Estimates for ideal, clean interfaces

ML-predicted r²SCAN+rVV10 gives I4/mcm Ir3Si(001) on P21/c TaON(100) (remark: this method failed a lab check: work of separation) a work of separation of 2.11 J/m².
ML-predicted r²SCAN+rVV10 gives a film of BaMoO$_3$(100) [Pm-3m] on LiCl(100) [Fm-3m] (remark: this method failed a lab check: work of separation) a work of separation of 0.74 J/m².
ML-predicted r²SCAN+rVV10 gives a film of MoB(001) [I4$_1$/amd] on Gd$_2$BiO$_2$(103) [I4/mmm] a work of separation of 1.97 J/m².
ML-predicted r²SCAN+rVV10 predicts that a film of YSi$_2$(11-20) [P6/mmm] on 4H SiC(11-20) (remark: this method failed a lab check: work of separation) has a work of separation of 2.04 J/m².